Estimates, from a fitted model

Columns: ML-estimated bandgap [electronvolts]; ML-estimated static relative permittivity; ML-estimated characteristic Debye temperature [kelvins]; ML-estimated melting point T_m [kelvin]
Li2B3SbO8 is 4.76, 7.9, 566, 1254
sodium mercury arsenide Na₄HgAs₂ is 1.17, 10.8, 205, 928
GdAl3Ag3Bi3S12 is 1.67, 26.6, 231, 1156
zinc silver iodide Zn₀.₆Ag₀.₄I is 3.30, 7.4, 125, 682
Bi₂Te₀.₇₅Se₂.₂₅ is 0.26, 99, 176, 943
Cs2SnI0.26Cl5.74 is 3.99, 6.3, 130, 787
barium silver telluride BaAg₂Te₂ is 1.48, 14.4, 148, 1296
cesium sodium telluride CsNaTe is 2.80, 8.5, 140, 1022